Estimates, from a fitted model

# ML-estimated high-frequency dielectric constant; ML-estimated Knoop hardness [gigapascals]; ML-estimated thermal conductivity [W/(m K)]; ML-estimated formation enthalpy [eV/atom]; ML-estimated mean atomic volume [Å³/atom]
Er2B2O7 3.33 9.4 5.4 -3.4 10.9
InSb0.23As0.77 12.9 3.35 8.0 -0.24 29
LiPrSe2 [R-3m] 6.2 1.97 1.72 -1.9 25
Co2F6Fe 2.30 3.21 3.55 -2.4 11.8
MgO3Y [Pnma] 3.61 8.7 5.5 -3.3 11.5
Ba4Ir3O12Zr 8.6 8.0 1.61 -2.3 14.2
Ba2Mg2Fe11.4Sr0.6O22 4.37 6.1 3.90 -2.1 13.1
CrInSe3 9.3 2.62 1.77 -0.68 23
O4Sm2Zn 3.99 6.9 3.46 -3.2 14.7
CsTaO3 3.85 4.96 3.24 -2.9 17.4
Hg4S2I3Br 5.7 0.471 0.266 -0.39 32
LuNbS4 [P2/c] 8.5 2.91 1.95 -1.5 21